crystal; functional; remark; mass density [g/cm^3]
InGeSe glass (atomic ratio In:Ge:Se = 5:4:91); ML-r²SCAN+rVV10; a learned potential made the glass; 4.36